# Surrogate-model predictions for possibly hypothetical materials (not first-principles results)

Crystal & Space group & Functional & Predicted ∂E$_g$/∂(ln V) [eV] \\
\hline
AlBa$_2$LuNi$_2$O$_7$ & #46 & ML-r²SCAN & 3.53 \\